Estimates, from a fitted model

# ML-estimated forbidden gap [eV]; ML-estimated atomic volume [Å³/atom]; ML-estimated Debye temperature [kelvin]
Li₂GdBrO₅ (P2₁, No. 4) | 4.67, 12.46, 377
HfH2C2O6 | 4.97, 10.97, 344
Al₂Sr₃BaTe₇ | 1.83, 34.0, 176
Sr0.4Ba0.6Te | 3.24, 40.0, 181
PtBrCl | 1.95, 25.4, 122
Li₀.₁₆Na₁.₈₄IrO₃ (C2/m, No. 12) | 0.33, 11.29, 355
AgNd₀.₀₄Au₀.₉₆O₂ | 1.49, 14.15, 192
ZnYb₂S₄ | 2.57, 22.8, 265
K6MgSe4 (P63mc) | 2.76, 32.6, 206
InAs₀.₈₈P₀.₁₂ (F4̄3m, No. 216) | 0.48, 27.5, 248
Cs2ZnGe2.85Si0.15Te8 | 1.08, 36.4, 135
CsPb2Cl3.3Br1.7 | 4.10, 31.2, 128
Cu₁.₇₄Ag₀.₂₆ZnSnS₄ | 1.49, 20.3, 297
Ru2N2O | 0.68, 10.56, 451
Te₀.₉₉Se₀.₀₁ | 0.35, 34.0, 152
In₀.₈₆Ni₀.₁₄TaO₄ | 4.40, 11.85, 444
Zn₆K₂Te₇ (P4₂nm, No. 102) | 2.02, 30.4, 169
FeTl₂Te₅Bi₂ | 0.21, 31.4, 137
Li0.5Si0.98Ge0.02Pb1.75Se4 | 1.57, 26.2, 170
Hg₂P₂Se₅ | 1.81, 25.9, 144
Na₉GaSe₆ | 2.65, 25.3, 235
Ba₃GeSb₂Se₈ (Pnma, No. 62) | 1.12, 30.2, 185
LiCo₀.₉₅Al₀.₀₅O₂ | 2.00, 8.14, 639
Cd0.01Zn1.99SnSiP4 | 1.94, 20.8, 404
Nb₂Rb₃Se₁₁F | 1.55, 29.2, 158
NaSnCsS₃ | 2.82, 30.3, 181
MnSeTe | 0.97, 24.3, 228
Sr₆Sm₁₀O₂₁ | 5.05, 15.90, 380
BaHfV₂S₈ | 1.25, 24.3, 222
Sr3(GaO3)As | 2.02, 19.59, 346
Ga0.37In1.63Se3 | 1.96, 27.6, 192
Al₀.₉₈Cd₀.₀₁Sb₀.₉₉Te₀.₀₂ | 1.67, 29.1, 284